Task: estimate the ML-r2SCAN meta-GGA result for Ag4MgAl4 intermetallic (I4/mmm).
Answer: lowest plasma frequency ωp 6.16 eV